Surrogate-model predictions

Calculations on the nearest-neighbour configuration of a single Hf vacancy and the Lu-on-Hf substitution in ferroelectric orthorhombic HfO2 with estimated HSE06 yield a fixed-charge binding energy (q = -5) of -0.48 eV. With estimated HSE06, we obtain for a complex of a F_C substitution and palladium substituting for carbon in 4H-SiC a E_B (neutral) of 2.79 eV.